Estimated by a model fitted to DFT

crystal & functional & work of separation (WoS) [J/m2] \\
\hline
Er(0001)/HfB$_2$(10$\bar{1}$1) & ML-r2SCAN+rVV10 & 3.33 \\
Ti(10$\bar{1}$1)/Pb(100) & ML-r2SCAN+rVV10 & 2.25 \\